These calculated values have been blurred a little, so none is exact

monoclinic HfO2 [P21/c], Li_i defect paired with Sr substituting for Hf at nearest-neighbour distance | approximate HSE06 (remark: the host may rearrange around Sr_Hf–Li_i(+2); a lower state of Sr_Hf–Li_i(+2) may be missing; the host may rearrange around Sr_Hf–Li_i(+1)) | transition level above valence band (+2/+1) 0.04 eV
wurtzite GaN, vacancy on the Ga sublattice next to the Si_Ga substitutional defect | approximate HSE06 | ε(-1/-2) above the valence band maximum 1.58 eV
hafnon, HfSiO4, N on O's site next to N on O's site | approximate HSE06 | binding energy (positive if they attract) (N_O(-1) + N_O(-1) → N_O–N_O(-2)) -0.28 eV
θ-Al2O3, N on O's site next to a vacancy of O | approximate HSE06 (remark: a lower state of N_O–v_O(+2) may be missing) | +2/+1 thermodynamic level below the CBM 5.9 eV
4H-silicon carbide, pair made of a vanadium-for-Si substitution and a C monovacancy | approximate HSE06 | pair binding energy for Fermi level at the conduction band minimum (> 0 is attractive) 2.24 eV
zinc-blende GaAs [F-43m], Sn at a site normally held by Ga directly beside one N atom in place of a host As atom | approximate HSE06 | binding energy (positive if they attract) (Fermi level at mid-gap) -0.15 eV
sphalerite (ZnS), nearest-neighbor pair of Na substituting for Zn and substitutional Ag on the Zn sublattice | approximate HSE06 | complex binding energy with E_F at mid-gap -0.7 eV
diamond, first-neighbour pair formed by a single Al atom replacing C and Al substituting for C | approximate HSE06 | defect-pair binding energy for Al_C(0) + Al_C(0) → Al_C–Al_C(0) 2.6 eV
rock-salt MgO, Li on Mg's site next to a vacancy of O | approximate HSE06 | defect-pair binding energy for Li_Mg(-1) + v_O(0) → Li_Mg–v_O(-1) 0.02 eV
CoSi2 [Fm-3m], P substituting Si and migrating via a Si vacancy, fluorite-type | approximate r2SCAN | migration barrier (in all three dimensions) 2.55 eV
monoclinic ZrO2, single Mg atom replacing Zr adjacent to Al occupying one Zr site | approximate HSE06 (remark: the host may rearrange around Al_Zr–Mg_Zr(+2); the host may rearrange around Al_Zr–Mg_Zr(+1)) | transition level above valence band (+2/+1) 0.11 eV
wurtzite ZnO, Sn_Zn-Sn_Zn complex | approximate HSE06 | binding energy of the neutral pair 0.22 eV
Cu [Fm-3m], Pt migration by the vacancy mechanism, fcc, on Cu's site, paired with a vacancy of Cu | approximate r2SCAN | migration barrier (in all three dimensions) 1.67 eV
Si [Fd-3m], Ru migration by the interstitial mechanism, diamond-cubic, charge 0, unpaired electrons: 2 | approximate HSE06 (remark: By the program's test, r2SCAN's top is a crossing of two electronic states, and not a smooth saddle) | energy barrier for diffusion (excluding formation) (in all three dimensions) 1.11 eV
rutile SnO2, F occupying one O site directly beside the Ga-on-Sn substitution | approximate HSE06 | binding energy (positive if they attract) (F_O(+1) + Ga_Sn(-1) → F_O–Ga_Sn(0)) 0.56 eV
alpha-quartz SiO2 [P3221], F on the O site beside As substituting for Si | approximate HSE06 (remark: the host may rearrange around F_O(0)) | charge-neutral pair binding energy 4.88 eV
rhombohedral LaAlO3, one H atom in an interstitial position in the first coordination shell of Mg substituting for Al | approximate HSE06 | binding energy, neutral complex from neutral partners 5.58 eV
wurtzite AlN [P63mc], B at a site normally held by Al with a single Sc atom replacing Al as its nearest neighbour | approximate HSE06 | binding energy (positive if they attract) (B_Al(+1) + Sc_Al(0) → B_Al–Sc_Al(+1)) 0.67 eV
c-BN, complex of Si in place of one B atom and a vacant B site | approximate HSE06 | binding energy (positive if they attract) (between neutral defects) 4.62 eV
zinc-blende ZnSe, Ga interstitial in charge state +3 | approximate HSE06 | migration barrier (in all three dimensions) 1.66 eV
β-Ga2O3, fluorine in place of one oxygen atom paired with substitutional nitrogen on the oxygen sublattice | approximate HSE06 (remark: F_O–N_O(+4) may not be converged) | transition level for +4/+2 relative to the VBM 0.28 eV
Sc2O3, Cl_O-V_O pair [+1], bixbyite | approximate r2SCAN (remark: At the lowest form or the saddle a carrier is only weakly bound, and spreads over much of the supercell) | activation energy for migration (in all three dimensions) 2.98 eV
NiSi [Pnma], W migration by the vacancy mechanism, orthorhombic, on Ni's site, paired with a vacancy of Ni | approximate r2SCAN | migration enthalpy (along [0 1 0]) 2.23 eV
β-Si3N4, Ti on the Si sublattice with a single P atom replacing Si as its nearest neighbour | approximate HSE06 | binding energy (positive if they attract) (P_Si(+1) + Ti_Si(-1) → P_Si–Ti_Si(0)) 0.68 eV
GeO2 [P3121], +1 state of Li(i), α-quartz | approximate r2SCAN | energy barrier for diffusion (excluding formation) (along [0 0 1]) 0.04 eV
anatase TiO2, Y occupying one Ti site in the first coordination shell of a single Mg atom replacing Ti | approximate HSE06 | binding energy (positive if they attract) (Fermi level at mid-gap) -0.26 eV
Rh [Fm-3m], Zn migration by the vacancy mechanism, fcc, on Rh's site, paired with a vacancy of Rh | approximate r2SCAN | migration barrier (in all three dimensions) 2.04 eV
2H-WSe2 [P63/mmc], P on Se's site next to Ta on W's site | approximate HSE06 | neutral-state association energy 0.27 eV
zinc-blende InP, substitutional Mg on the In site and Sn on the In sublattice side by side | approximate HSE06 | binding energy associated with Mg_In(-1) + Sn_In(+1) → Mg_In–Sn_In(0) -0.25 eV
HfZrO4 [Pc], one C atom in place of a host O atom immediately neighbouring substitutional N on the O site, an ordered alloy | approximate HSE06 (remark: the host may rearrange around C_O–N_O(+7); C_O–N_O(+7) may not be converged; C_O–N_O(+5) may not be converged; a level of C_O–N_O may be missing) | transition level for +7/+5 relative to the VBM 1.11 eV
Ge [Fd-3m], Sn migration by the interstitial mechanism, diamond-cubic, charge 0 | approximate r2SCAN (remark: The lowest form's or the saddle's largest moves, in the smaller cell and then in HSE06, add up to over 0.8 Å, so HSE06's value is less sure) | rate-limiting migration barrier (in all three dimensions) 0.86 eV
CaF2 [Fm-3m], nearest-neighbor pair of Y replacing a Ca atom and substitutional Y on the Ca sublattice | approximate HSE06 (remark: the host may rearrange around Y_Ca–Y_Ca(-1); the host may rearrange around Y_Ca(-1)) | binding energy (positive if they attract) (Y_Ca(-1) + Y_Ca(0) → Y_Ca–Y_Ca(-1)) 1.07 eV